ML-r2SCAN with hybrid band edges predicts that Hf0.8Sm0.2O1.9 deposited on GaN (remark: a learned potential made the glass; this method failed a lab check; 4f levels left out) has a CBM of Hf0.8Sm0.2O1.9 relative to GaN of 1.81 eV.

an ML model of a dielectric-dependent hybrid with spin–orbit coupling predicts that the β-Al1.5In0.25Ga0.25O3–β-Al0.5In0.25Ga1.25O3 heterointerface, strained to β-Ga2O3 (001) (remark: this method failed a lab check) has a VBM of β-Al1.5In0.25Ga0.25O3 relative to β-Al0.5In0.25Ga1.25O3 of -0.35 eV.

ML-DFT-r2SCAN gives Al4V9CuNi18 in R-3m a B0 of 201 GPa.

ML-r2SCAN+rVV10 with HSE06 band edges gives the RuO2(110)/ML α-In2Se3 (octahedral In down) contact (remark: this method failed a lab check) an n-type barrier height of 0.10 eV.